Machine-learning estimates, not calculations

At the estimated r2SCAN+rVV10 level, Hf2Si(211) on a TiGa3(001) substrate shows a work of separation (WoS) of 3.28 J m-2.
At the estimated r2SCAN+rVV10 level, Ag3Sn(001) on a Ta(100) substrate shows a work of separation (WoS) of 3.07 J m-2.
According to estimated r2SCAN+rVV10, CuScO2(10-10) on a BaPdS2(110) substrate has a work of separation (WoS) of 0.47 J m-2.
At the estimated r2SCAN+rVV10 level, MgF2(100) on a CdSnAs2(101) substrate shows a work of separation (WoS) of 0.29 J m-2.
At the estimated r2SCAN+rVV10 level, Fm-3m CaO(100) on Pa-3 MgTe2(110) shows a work of separation (WoS) of 0.43 J m-2.
At the estimated r2SCAN+rVV10 level, Ce(001) on BN(0001) (layered boron nitride structure) (remark: this method failed its lab check) shows an interfacial cleavage energy of 0.29 J m-2.
At the estimated r2SCAN+rVV10 level, Zr(0001)/calcite-type MgCO3(10−14) (remark: this method failed a lab check: a work of adhesion's change between two substrates) shows an interfacial cleavage energy of 0.91 J m-2.
At the estimated r2SCAN+rVV10 level, P-3m1 ZrTe2(0001) on P63/mmc Ru(10-10) shows a work of separation (WoS) of 1.75 J m-2.
According to estimated r2SCAN+rVV10, HfGeO4(112) on a CuRhO2(10-14) substrate has a work of separation (WoS) of 1.65 J m-2.
According to estimated r2SCAN+rVV10, Pt3Te4(0001) on a Sb2TeSe2(0001) substrate (remark: this method failed a lab check: work of separation) has a work of separation (WoS) of 0.44 J m-2.
According to estimated r2SCAN+rVV10, CaWO4(001) on a Cs2PbCl6(100) substrate has a work of separation (WoS) of 0.21 J m-2.
At the estimated r2SCAN+rVV10 level, Pnma IrSi(011) on Fm-3m SrS(100) (remark: this method failed a lab check: work of separation) shows a work of separation (WoS) of 0.99 J m-2.
According to estimated r2SCAN+rVV10, IrGe4(10-11) on an OsAl2(001) substrate (remark: this method failed a lab check: work of separation) has a work of separation (WoS) of 2.58 J m-2.
According to estimated r2SCAN+rVV10, β-Co(111) on an AlGaN2(110) [wurtzite (10-10)] substrate (remark: this method failed a lab check: work of separation) has a work of separation (WoS) of 2.3 J m-2.
At the estimated r2SCAN+rVV10 level, AlN(0001)A on a Ba2BiSbO6(0001) substrate shows a work of separation (WoS) of 2.52 J m-2.
According to estimated r2SCAN+rVV10, Pd3Sn(100) on a BiOBr(001) substrate (remark: this method failed a lab check: work of separation) has a work of separation (WoS) of 0.81 J m-2.
According to estimated r2SCAN+rVV10, ZnSiN2(120) on a LiRhO2(0001) substrate has a work of separation (WoS) of 1.31 J m-2.
At the estimated r2SCAN+rVV10 level, Cr(110)/baryte-type BaSO4(100) (remark: this method failed a lab check: a work of adhesion's change between two substrates) shows an interfacial cleavage energy of 0.87 J m-2.
At the estimated r2SCAN+rVV10 level, Bi2Ru2O7(100) on a Ta(100) substrate shows a work of separation (WoS) of 5.06 J m-2.
According to estimated r2SCAN+rVV10, NiAl(111) on a SnSe(100) (Pnma) substrate (remark: this method failed a lab check: work of separation) has a work of separation (WoS) of 1.47 J m-2.
According to estimated r2SCAN+rVV10, Zn(0001) on Mg-ended MgB2(0001) (aluminium diboride structure) (remark: this method has passed no lab check, and failed one on pairs that react) has an interfacial cleavage energy of 1.78 J m-2.
At the estimated r2SCAN+rVV10 level, P42/mnm V8N(100) on Pm-3m SrTiO3(100) (remark: this method failed a lab check: work of separation) shows a work of separation (WoS) of 2.94 J m-2.
According to estimated r2SCAN+rVV10, Im-3m Mo(110) on Fd-3m YNi2(100) has a work of separation (WoS) of 3.85 J m-2.
At the estimated r2SCAN+rVV10 level, MgTe(11-20) on a CuInSe2(101) substrate shows a work of separation (WoS) of 0.54 J m-2.